# Learned estimates of DFT results

compound, space group, theory, size of hydrostatic d [pC/N]
Sm3CaAlS7, "P6_3, hexagonal", ML-r²SCAN and HSE06, 8.4
AgLaSeS, "R3m, rhombohedral", ML-r²SCAN, 0.5
Cu2ZnSiO2Se2, "Fmm2, orthorhombic", ML-r²SCAN, 3.4
Bi12FeS20, "I222, orthorhombic", ML-r²SCAN+U and HSE06, 2.9